Estimates for ideal, clean interfaces

1. BeSiN₂(010)/AgCoO₂(0001) junction: ML-predicted r2SCAN+rVV10 work per unit area to separate the interface into two free surfaces 1.62 J m-2
2. V₂GaC(0001)/Pt₂Ge(112̄1) junction: ML-predicted r2SCAN+rVV10 work per unit area to separate the interface into two free surfaces 4.89 J m-2
3. LaRh(111)/BeS(110) junction: ML-predicted r2SCAN+rVV10 (remark: this method failed a lab check: work of separation) work per unit area to separate the interface into two free surfaces 0.94 J m-2
4. interface between Pd(111) and Ca-terminated CaSnO₃(010) (orthorhombic perovskite type): ML-predicted r2SCAN+rVV10 (remark: this method failed a lab check: a work of adhesion's change between two substrates) reversible work per unit area to separate the interface into two free surfaces 1.18 J m-2
5. ZrSi₂(010)/Ti₃SiC₂(0001) junction: ML-predicted r2SCAN+rVV10 work per unit area to separate the interface into two free surfaces 5.25 J m-2
6. Ta₂Ni(101)/SrSi₆N₈(100) junction: ML-predicted r2SCAN+rVV10 (remark: this method failed a lab check: work of separation) work per unit area to separate the interface into two free surfaces 3.31 J m-2
7. P4mm BaTiO3(100) on I4/mmm Cs2HgO2(001): ML-predicted r2SCAN+rVV10 work per unit area to separate the interface into two free surfaces 0.42 J m-2
8. CuTe(001)/MgAu(100) junction: ML-predicted r2SCAN+rVV10 work per unit area to separate the interface into two free surfaces 1.21 J m-2
9. V₆Si₅(011)/Ho(101̄0) junction: ML-predicted r2SCAN+rVV10 work per unit area to separate the interface into two free surfaces 3.24 J m-2
10. Mg₃Sb₂(101̄1)/La₂Pd₂O₅(100) junction: ML-predicted r2SCAN+rVV10 work per unit area to separate the interface into two free surfaces 1.19 J m-2
11. TiSb₂(112)/Si₂N₂O(100) junction: ML-predicted r2SCAN+rVV10 (remark: this method failed a lab check: work of separation) work per unit area to separate the interface into two free surfaces 2.82 J m-2
12. ThTe(100)/Sr(0001) junction: ML-predicted r2SCAN+rVV10 work per unit area to separate the interface into two free surfaces 1.52 J m-2
13. interface between Cu₃Au(111) and TiO2-terminated SrTiO₃(001) (cubic perovskite type): ML-predicted r2SCAN+rVV10 (remark: this method failed a lab check: a work of adhesion's change between two substrates) reversible work per unit area to separate the interface into two free surfaces 1.11 J m-2
14. Ni₃Si(100)/SrSn(010) junction: ML-predicted r2SCAN+rVV10 work per unit area to separate the interface into two free surfaces 2.12 J m-2
15. Fm-3m Ir(100) on I41/a BaWO4(101): ML-predicted r2SCAN+rVV10 (remark: this method failed a lab check: work of separation) work per unit area to separate the interface into two free surfaces 0.73 J m-2
16. Ag₂SiO₃(001)/K₂PtCl₆(100) junction: ML-predicted r2SCAN+rVV10 work per unit area to separate the interface into two free surfaces 0.86 J m-2
17. ferroelectric orthorhombic HfO₂(100)/SrF₂(111) junction: ML-predicted r2SCAN+rVV10 work per unit area to separate the interface into two free surfaces 1.07 J m-2
18. TiSb₂(101)/TaNi₂(112) junction: ML-predicted r2SCAN+rVV10 work per unit area to separate the interface into two free surfaces 3.14 J m-2
19. NbGa₃(001)/ThOS(001) junction: ML-predicted r2SCAN+rVV10 (remark: this method failed a lab check: work of separation) work per unit area to separate the interface into two free surfaces 1.59 J m-2
20. TiTc(100)/ScGe(111) junction: ML-predicted r2SCAN+rVV10 work per unit area to separate the interface into two free surfaces 3.55 J m-2
21. Pm-3m SrHg(111) on P4/mmm MnPt(101): ML-predicted r2SCAN+rVV10 work per unit area to separate the interface into two free surfaces 2.13 J m-2
22. CrB(111)/fcc Co(100) junction: ML-predicted r2SCAN+rVV10 work per unit area to separate the interface into two free surfaces 4.83 J m-2
23. Cs(110)/NiO(100) junction: ML-predicted r2SCAN+rVV10 (remark: this method failed a lab check: work of separation) work per unit area to separate the interface into two free surfaces 0.3 J m-2
24. C2/c SrGa4O7(100) on P3121 Te(10-10): ML-predicted r2SCAN+rVV10 work per unit area to separate the interface into two free surfaces 0.44 J m-2
25. Cs₂Se₃(010)/BaZrN₂(001) junction: ML-predicted r2SCAN+rVV10 work per unit area to separate the interface into two free surfaces 0.5 J m-2
26. Zn(0001) on MoO3(100) (molybdite structure): ML-predicted r2SCAN+rVV10 (remark: this method failed a lab check: a work of adhesion's change between two substrates) reversible work per unit area to separate the interface into two free surfaces 0.7 J m-2
27. P63/mmc WB2(0001) on P63/mmc Zr3Al3C5(0001): ML-predicted r2SCAN+rVV10 work per unit area to separate the interface into two free surfaces 3.51 J m-2
28. CaZn₂P₂(0001)/Pd₃P₂S₈(0001) junction: ML-predicted r2SCAN+rVV10 work per unit area to separate the interface into two free surfaces 0.18 J m-2
29. Im-3m W(100) on Cmcm TaB(111): ML-predicted r2SCAN+rVV10 work per unit area to separate the interface into two free surfaces 5.7 J m-2
30. HgCdTe₂(001) [zincblende (100)]/FeSi(100) junction: ML-predicted r2SCAN+rVV10 work per unit area to separate the interface into two free surfaces 1.42 J m-2
31. ScGe(010)/Mo(110) junction: ML-predicted r2SCAN+rVV10 work per unit area to separate the interface into two free surfaces 3.12 J m-2
32. I4/m Nb5Se4(100) on Pm-3m MgAu(100): ML-predicted r2SCAN+rVV10 work per unit area to separate the interface into two free surfaces 0.74 J m-2